Estimates, from a fitted model

Columns: ML-estimated bulk modulus [GPa]; ML-estimated thermal conductivity k [W/(m K)]; ML-estimated enthalpy of formation [eV/at.]; ML-estimated average volume per atom [Å^3]
Al0.8Ir0.06Co6.26W0.88, 210 21 -0.10 11.60
PIrS5, 32 6.2 -0.35 21.6
orthorhombic RbHgVO4 (Cmcm, no. 63), 45 1.1 -1.88 16.89
Fe0.846V0.094O, 160 3.7 -1.60 10.23
ZrB4Os3, 320 23 -0.50 10.73
Tl2CdPbF8, 48 0.73 -2.12 16.29
YbAlIr, 130 14 -0.86 18.37
ErVS4, 60 2.2 -1.41 21.6